Wherever a method is named below, the value is a machine-learned estimate of what it would give, not a calculation or measurement. Some random noise has been added.

With exchange and correlation described by estimated HSE06, the binding energy (neutral pair relative to its separate neutral parts, positive if bound) for interstitial Zn as a nearest neighbour of a single Ti interstitial in TiO2 (I41/amd) is -0.4 eV.
The estimated r2SCAN prediction for the relaxed separation energy per unit area of Cu(001) deposited over 4.4e14 atoms/cm² of C on Ta3N5(110) (pseudobrookite structure) (remark: not checked against measurements) is about 1.1 J/m2.
Modelling Sn-ended Zr2SnC(0001) (211 MAX structure) covered first with Al at 1.50 monolayer coverage and then with Na(110) (remark: this method has passed no lab check, and failed one on pairs that react) with estimated r2SCAN+rVV10, one finds that the interfacial work of separation is 1.2 J/m2.
Checked the estimated HSE06 pairwise binding energy for the nearest-neighbour configuration of the Ta interstitial and Se substituting for Si in SiGe (remark: all defects neutral) and got 0.9 eV.
The estimated HSE06 pair binding energy (energy of the isolated neutral defects minus that of the neutral pair) for the 1NN complex of an interstitial N atom with a single Ag interstitial in germanium is 1.6 eV.
What does estimated HSE06 give for the defect-pair binding energy (all species neutral, positive for attraction) of the 1NN complex of Sr on the Al sublattice with Cl at an interstitial site in α-Al2O3? about 2.44 eV.
According to estimated HSE06, the defect-pair binding energy (all species neutral, positive for attraction) for a pair of adjacent defects in SnO2 comprising H substituting for O and Bi occupying one O site equals 0.2 eV.
Estimated r2SCAN puts the interface segregation energy (referenced to the dopant inside the semiconductor, negative if the best interface site attracts it) for interstitial Zr in the interfacial region of Ni3Ge (Cu3Au type)/Si(111) (remark: an idealized interface) at about -1.9 eV.
If estimated r2SCAN is used for HfN on Si(110) with the Na interstitial at the interface (remark: an idealized interface), the resulting segregation energy (final minus initial energy as the dopant leaves the semiconductor interior for the best interface site) is -0.57 eV.
At the estimated HSE06 level, the attachment energy (one extra neutral interstitial joining a neutral cluster, positive if bound) for interstitial Li attached to a vacant site bordered by three Al in substitutional positions in silicon is 1.1 eV.
The short answer is that the estimated r2SCAN dopant segregation energy (best interface site relative to the semiconductor interior, negative if the interface is preferred) for the Y5Ge3/Si(001) heterointerface hosting the H interstitial (remark: an idealized interface) is about -1.40 eV.
In the estimated HSE06 description of HfZrO4 containing Ca at a site normally held by Zr and Mg substituting for Zr as nearest neighbours, the association energy (energy released on pairing, with all species neutral) is -0.7 eV.
The estimated r2SCAN number for the segregation energy (energy change on moving the dopant from inside the semiconductor to its most stable interface site) of a single Be atom replacing Si where K meets Si(111) (remark: an idealized interface) is about -0.97 eV.
For the binding energy (separated minus paired, all defects neutral) of zinc-blende CdTe with a single Cu interstitial sitting right next to Cr at a site normally held by Cd, estimated HSE06 yields 0.7 eV.
Using estimated r2SCAN, we find that the dopant segregation energy for a single Cu interstitial at the interface that Si(001) forms with Sn (remark: an idealized interface) is about -1.12 eV.
The short answer is that the estimated HSE06 complex binding energy (sum of the two neutral formation energies minus that of the neutral pair) for the nearest-neighbour configuration of the Na interstitial and an extra H atom between lattice sites in bixbyite Sc2O3 is about 0.58 eV.
For the interfacial work of separation (both surfaces relaxed, impurity retained by the one that binds it more strongly) of W(110)/ZnO(10-10) (wurtzite structure) with 6.0 atoms of Cl per square nanometre between film and substrate (remark: not checked against measurements), estimated r2SCAN yields 0.08 J/m2.
